Calculated results with some random noise added

According to approximate HSE06, Hf on Y's site next to Zr on Y's site in cubic Y2O3 (Ia-3) has a transition level below conduction band (0/-1) of 0.61 eV.
According to approximate HSE06, Cl on S's site next to a vacancy of S in zinc-blende ZnS (F-43m) (remark: the host may rearrange around Cl_S–v_S(0)) has a transition level below conduction band (+1/0) of 0.77 eV.
According to approximate HSE06, the C–vacancy complex (C(N)–V(O)) in Si2N2O (Cmc2_1) has a transition level below conduction band (+2/+1) of 6.33 eV.
At the approximate HSE06 level, Ge-site Mg (Mg(Ge)) in α-quartz GeO2 (remark: the host may rearrange around Mg_Ge(+1); the host may rearrange around Mg_Ge(+2)) shows a transition level below conduction band (+2/+1) of 4.39 eV.